Surrogate-model predictions

Within surrogate r2SCAN+rVV10, P3221 SiO2(01-11) on F-43m ZrCoBi(110) is found to have a work of separation of 1.69 J/m2.